Estimated by a model fitted to DFT

Within surrogate r2SCAN+rVV10, cubic LaNi2 (100)/ferroelectric orthorhombic ZrO2 (100) (remark: this method failed a lab check: work of separation) is found to have a work of separation of 1.98 J m-2.
AlB2-type YSi2 (10-11)/tetragonal Zr2Ni (211) was studied in surrogate r2SCAN+rVV10, where its work of separation equals 3.19 J m-2.
Within surrogate r2SCAN+rVV10, hexagonal AlB2 (10-11)/hexagonal CdSe (10-10) (remark: this method failed a lab check: work of separation) is found to have a work of separation of 0.81 J m-2.
Within surrogate r2SCAN+rVV10, chalcopyrite MgGeP2 (110)/monoclinic Sr2B2O5 (001) is found to have a work of separation of 1.11 J m-2.
Within surrogate r2SCAN+rVV10, rhombohedral Ni3Se2 (10-11)/NaTl-type LiGa (100) is found to have a work of separation of 1.64 J m-2.
P-6m2 WN(10-10) on I4/mmm RbAgO(110) was studied in surrogate r2SCAN+rVV10 (remark: this method failed a lab check: work of separation), where its work of separation equals 0.54 J m-2.
I4/mcm CuAl2(110) on R-3m KLaTe2(01-12) was studied in surrogate r2SCAN+rVV10 (remark: this method failed a lab check: work of separation), where its work of separation equals 0.82 J m-2.
MoSi2-type TaNi2 (110)/trigonal ZrSe2 (0001) was studied in surrogate r2SCAN+rVV10 (remark: this method failed a lab check: work of separation), where its work of separation equals 1.33 J m-2.
rhombohedral CuRhO2 (10-14)/cubic ZrO2 (110) was studied in surrogate r2SCAN+rVV10, where its work of separation equals 1.03 J m-2.
Within surrogate r2SCAN+rVV10, antifluorite Rh2P (110)/cubic Cu3TaSe4 (110) (remark: this method failed a lab check: work of separation) is found to have a work of separation of 1.22 J m-2.
Within surrogate r2SCAN+rVV10, cubic RuAl (110)/hexagonal Mo2GaC (0001) is found to have a work of separation of 5.35 J m-2.
cubic HfRu (111)/fluorite-type HgF2 (111) was studied in surrogate r2SCAN+rVV10 (remark: this method failed a lab check: work of separation), where its work of separation equals 3.61 J m-2.